Estimates for ideal, clean interfaces

* cubic RuS2(100) grown on cubic SrTiO3(100): ML-estimated r²SCAN+rVV10 work of separation 0.93 J/m²
* trigonal BaSb2O6(10-12) grown on orthorhombic InPO4(011): ML-estimated r²SCAN+rVV10 work of separation 1.57 J/m²
* cubic FeNi3(100) grown on CaCu5-type YCo5(0001): ML-estimated r²SCAN+rVV10 work of separation 4.3 J/m²
* interface between Re(0001) and Sr-terminated SrMoO3(001): ML-estimated r²SCAN+rVV10 (remark: this method has passed no lab check, and failed one on pairs that react) work of separation 1.33 J/m²
* P6/mmm FeSn(20-21) on P63/mmc Ti2AlN(0001): ML-estimated r²SCAN+rVV10 work of separation 3.61 J/m²
* Al(111) on SiC(110) (zinc blende structure): ML-estimated r²SCAN+rVV10 (remark: this method failed its lab check) work of separation 2.59 J/m²
* Fd-3m ZrMo2(111) on Fd-3m LuIr2(111): ML-estimated r²SCAN+rVV10 work of separation 6.17 J/m²
* cubic SrMg(100) grown on tetragonal Mo2N(001): ML-estimated r²SCAN+rVV10 work of separation 2.75 J/m²
* cubic antiperovskite Ca3PN(100) grown on tetragonal Ag2BaGeS4(001): ML-estimated r²SCAN+rVV10 work of separation 0.84 J/m²
* tetragonal PtS(101) grown on orthorhombic Ag2GeO3(001): ML-estimated r²SCAN+rVV10 work of separation 1.5 J/m²
* interface between TiN(001) and NbB(111): ML-estimated r²SCAN+rVV10 (remark: this method has passed no lab check, and failed one on pairs that react) work of separation 2.48 J/m²
* trigonal TiTe2(0001) grown on cubic ZnS(111)A: ML-estimated r²SCAN+rVV10 (remark: this method failed a lab check: work of separation) work of separation 0.29 J/m²